A fitted model's guesses for real and hypothetical materials (not calculations).

Crystal & Space group & Case & Method & Result \\
\hline
rhombohedral Ba3Al3As5 & R-3c & - & ML-r2SCAN+rVV10 & electron DOS effective mass 4.6 mₑ \\
P4/mbm Ta3B2(100) on I-42d AgAlTe2(110) & - & - & ML-r2SCAN+rVV10 & interfacial dipole shift -0.55 eV \\
Ti14InSiTc9Ge3 & P3m1 & - & ML-DFT (r2SCAN) & D(E_F) 0.493 per eV per atom \\
Ti2Zn5Sn & Cmcm & - & ML-DFT (r2SCAN) & imaginary part of the interband dielectric function at 1.5 eV 24.5 \\
monoclinic C14H12F2MgO6 & P21/c & - & ML-r2SCAN+rVV10 & energy distance from the lowest conduction band to the next 0.00 eV \\
monoclinic Mg4Sc3Cu5Sb3Pt3 & Pm & - & ML-DFT (r2SCAN) & N(E_F) 0.288 per eV per atom \\
rhombohedral BaMnF4 & R-3m & - & ML-DFT (r2SCAN) & electron DOS effective mass 0.50 mₑ \\
monoclinic MgAsVO5 & C2/c & - & ML-r2SCAN+U & net magnetization 0.003 T \\
Y5Ni2Bi & I4/mcm & - & ML-DFT (r2SCAN) & atomization energy per atom with SOC 4.38 eV per atom \\
monoclinic Tl2AgF8 & C2/m & - & ML-r2SCAN shifted to the HSE06 gap & RI (long-wavelength limit) 1.78 \\
monoclinic KNa5AlAs3 & C2/m & - & ML-DFT (r2SCAN) & phonon contribution to the Helmholtz free energy (T = 50 K) 26.4 meV/atom \\
trigonal SrMgPt2Zn2 & P-3m1 & - & ML-DFT (r2SCAN) & imaginary part of the interband dielectric function at 5 eV 3.85 \\
tetragonal Al3SbSe2 & I4/mmm & - & ML-r2SCAN+rVV10 & daylight transmission at 10 nm thickness 43.2 % \\
orthorhombic Pd2(BO3)F & Pnma & temp. 300 K & ML-DFT (r2SCAN) & median speed of heat-carrying phonons 2.54 km s⁻¹ \\
SrRh4Ga6 & Cmmm & - & ML-DFT (r2SCAN) & spectral reflectance R(λ) at 633 nm 59.5 % \\
Sr10Zn4In3Ni3Pt4 & P-4m2 & - & ML-DFT (r2SCAN) & bulk resistivity × electron mean free path 32.1 ×10⁻¹⁶ Ω m² \\